Machine-learning estimates, not calculations

Within estimated r2SCAN+rVV10, the cubic YZn(110)/cubic MnSe(100) interface (remark: this method failed a lab check: work of separation) is found to have a work of separation of 1.62 J m⁻². Within estimated r2SCAN+rVV10, the cubic YPt2(100)/cubic SrTiO3(110) interface (remark: this method failed a lab check: work of separation) is found to have a work of separation of 1.69 J m⁻². Rh(111) on MgB-ended MgB2(10−14) (aluminium diboride structure) was studied in estimated r2SCAN+rVV10 (remark: this method has passed no lab check, and failed one on pairs that react), where its work of separation equals 3.85 J m⁻². Within estimated r2SCAN+rVV10, the cubic MgCu2(100)/rhombohedral NaTlO2(10-14) interface (remark: this method failed a lab check: work of separation) is found to have a work of separation of 1.86 J m⁻². Within estimated r2SCAN+rVV10, the cubic Ta(110)/hexagonal Be(10-10) interface is found to have a work of separation of 4.84 J m⁻². the orthorhombic Cu2SnTe3(010)/TiO2(101) (I4_1/amd) interface was studied in estimated r2SCAN+rVV10 (remark: this method failed a lab check: work of separation), where its work of separation equals 0.27 J m⁻². Within estimated r2SCAN+rVV10, the orthorhombic NiSi(011)/rhombohedral As(0001) interface is found to have a work of separation of 1.05 J m⁻². Within estimated r2SCAN+rVV10, the cubic Mo(100)/tetragonal KrF2(112) interface (remark: this method failed a lab check: work of separation) is found to have a work of separation of 5.62 J m⁻².